Surrogate-model predictions for real and hypothetical materials (not first-principles results).

Ba2Pr2NiTe2O12 (R-3) by ML-r²SCAN+U => Debye temperature from the first moment of the phonon density of states 630 K
Mn2Al2Ge3Te6 (R3) by ML-r2SCAN meta-GGA => Debye temperature from the first moment of the phonon density of states 269 K
Rb2MgCl4 (I4/mmm, tetragonal) by ML-r²SCAN+U+rVV10 => Debye temperature from the first moment of the phonon density of states 267 K
Sc2S (Pnma, orthorhombic) by ML-r2SCAN meta-GGA => Debye temperature from the first moment of the phonon density of states 415 K
Sc4S5Se (C2/m, monoclinic) by ML-r²SCAN+rVV10 => Debye temperature from the first moment of the phonon density of states 408 K
Ra2SrAl2As4 (R-3m, rhombohedral) by ML-r²SCAN+rVV10 => Debye temperature from the first moment of the phonon density of states 284 K
Fe(SeO3)Cl (Pbca, orthorhombic) by ML-r²SCAN+rVV10 => Debye temperature from the first moment of the phonon density of states 629 K
Ni5Si (Cmmm, orthorhombic) by ML-r2SCAN meta-GGA => Debye temperature from the first moment of the phonon density of states 432 K